Surrogate-model predictions for real and hypothetical materials (not calculations):

We ran ML-DFT (r2SCAN) on Sb6Mo15C4N8 (P4mm) and found that its cohesive energy is 5.4 eV/atom.
We ran ML-DFT (r2SCAN) on Rh6HfSc5 (Cmmm) and found that its cohesive energy is 6.0 eV/atom.
We ran ML-DFT (r2SCAN) on In5Au2La (Immm) and found that its cohesive energy is 3.3 eV/atom.
We ran ML-r2SCAN+rVV10 on Rb2LuAlTe4 (C2) and found that its cohesive energy is 3.7 eV/atom.
We ran ML-DFT (r2SCAN) on Cr4O(AsO4)2 (P21/c) and found that its cohesive energy is 4.9 eV/atom.
We ran ML-r2SCAN+rVV10 on Ta2TlO6 (P42/mnm) and found that its cohesive energy is 6.6 eV/atom.
We ran ML-DFT (r2SCAN) on ZnYb2PbLi8O12 (P2) and found that its cohesive energy is 4.4 eV/atom.
When SmScS3 (Pnma) is calculated with ML-r2SCAN+rVV10, the cohesive energy is 5.9 eV/atom.
When Sc5RuNi4 (P4/mmm) is calculated with ML-DFT (r2SCAN), the cohesive energy is 5.0 eV/atom.
When Bi3InO6 (R-3) is calculated with ML-r2SCAN+rVV10, the cohesive energy is 4.1 eV/atom.
We ran ML-DFT (r2SCAN) on TaTiN2 (R-3m) and found that its cohesive energy is 7.1 eV/atom.
We ran ML-DFT (r2SCAN) on Pt3Sr2Ge5 (Ibam) and found that its cohesive energy is 4.8 eV/atom.
We ran ML-DFT (r2SCAN) on Au7In9YSr5 (C2/m) and found that its cohesive energy is 3.3 eV/atom.
When Hf3Lu2N6 (C2/m) is calculated with ML-DFT (r2SCAN), the cohesive energy is 7.1 eV/atom.
We ran ML-DFT (r2SCAN) on ScMnPt14 (P4/mmm) and found that its cohesive energy is 5.9 eV/atom.
We ran ML-DFT (r2SCAN) on Al5Pd2Y (Immm) and found that its cohesive energy is 4.5 eV/atom.
When Pd2Ni3Y (P6/mmm) is calculated with ML-DFT (r2SCAN), the cohesive energy is 4.7 eV/atom.
We ran ML-DFT (r2SCAN) on Zn5GeB (P4/mmm) and found that its cohesive energy is 2.3 eV/atom.
When Au3Pt7Fe4Ba7 (C2) is calculated with ML-DFT (r2SCAN), the cohesive energy is 4.5 eV/atom.
We ran ML-r2SCAN+rVV10 on C8H11ClOPtS (P-1) and found that its cohesive energy is 4.6 eV/atom.
We ran ML-DFT (r2SCAN) on ZrW2O8 (C2/m) and found that its cohesive energy is 6.7 eV/atom.
When Ga2Ni2Hf (P-3m1) is calculated with ML-DFT (r2SCAN), the cohesive energy is 4.8 eV/atom.
When Lu2Ca2Ba3N2O8 (P21) is calculated with ML-DFT (r2SCAN), the cohesive energy is 5.7 eV/atom.
When LiMgPdSn-type RuCoVSi is calculated with ML-DFT (r2SCAN), the cohesive energy is 5.6 eV/atom.
We ran ML-r2SCAN+rVV10 on Rb3HfFe3As2Pt4 (P-3m1) and found that its cohesive energy is 4.6 eV/atom.
We ran ML-DFT (r2SCAN) on AlNi2Ti3 (Pmc21) and found that its cohesive energy is 4.9 eV/atom.
We ran ML-DFT (r2SCAN) on Sm2InSbO7 (Imma) and found that its cohesive energy is 5.8 eV/atom.
We ran ML-DFT (r2SCAN) on TaCoRuSn (F-43m) and found that its cohesive energy is 5.8 eV/atom.
When Al3WNb2 (P63/mmc) is calculated with ML-DFT (r2SCAN), the cohesive energy is 5.6 eV/atom.
When TiLa2Mg (P4/mmm) is calculated with ML-DFT (r2SCAN), the cohesive energy is 3.5 eV/atom.
We ran ML-DFT (r2SCAN) on Sc2HgN (P63/mmc) and found that its cohesive energy is 4.6 eV/atom.
We ran ML-DFT (r2SCAN) on Al3Au7 (C2/m) and found that its cohesive energy is 3.7 eV/atom.